- ThN(100)/NdOBr(001) stack: ML-r2SCAN+rVV10 (remark: this method failed a lab check) work of separation 0.46 J/m²
- I4/mcm TlInSe2(100) on Pnma YCuS2(001): ML-r2SCAN+rVV10 (remark: this method failed a lab check) work of separation 0.38 J/m²
- CaO₂(001)/BaSnO₃(110) stack: ML-r2SCAN+rVV10 (remark: this method failed a lab check) work of separation 0.68 J/m²
- Mg₂Si(110)/RbLuSe₂(0001) stack, fit 2: ML-r2SCAN+rVV10 (remark: this method failed a lab check) work of separation 0.22 J/m²